Q: What does ML-r2SCAN give for Ga2O3-SnO2-MgO glass (33.3 mol% Ga2O3 and 10.7 mol% MgO, balance SnO2) (remark: a learned potential made the glass)?
A: The zero-frequency dielectric constant is 13.1.

Task: estimate the ML-r2SCAN result for SiO2-WO3-ZrO2 glass (33 mol% WO3 and 14 mol% ZrO2, balance SiO2) (remark: a learned potential made the glass).
Answer: zero-frequency dielectric constant 6.70

Q: What does ML-r2SCAN give for WO3-SiO2 glass (32 mol% SiO2, balance WO3) (remark: a learned potential made the glass)?
A: The zero-frequency dielectric constant is 8.0.

Q: What does ML-r2SCAN give for Ta2O5-In2O3-SiO2 glass (37.4 mol% SiO2 and 23.6 mol% In2O3, balance Ta2O5) (remark: a learned potential made the glass)?
A: The zero-frequency dielectric constant is 13.1.